Calculated results with some random noise added

approximate HSE06 predicts that Ti on the Hf site next to a vacancy on the O site in baddeleyite-type HfO2 has a charge-conserving binding energy for Ti_Hf(0) + v_O(+1) → Ti_Hf–v_O(+1) of 1.16 eV.
approximate HSE06 predicts that one Be atom in place of a host Si atom with the As_Si substitutional defect as its nearest neighbour in 4H-SiC (P63mc) has a binding energy of the neutral pair of 3.06 eV.
approximate HSE06 predicts that a C atom occupying an Al site next to interstitial H in α-Al2O3 (R-3c) (remark: the host may rearrange around C_Al–H_i(-3); the host may rearrange around C_Al(-2)) has a binding energy for C_Al(-2) + H_i(-1) → C_Al–H_i(-3) of 3.54 eV.
approximate HSE06 gives a complex of interstitial O and interstitial O in monoclinic ZrO2 a defect-pair binding energy for O_i(-2) + O_i(0) → O_i–O_i(-2) of 0.2 eV.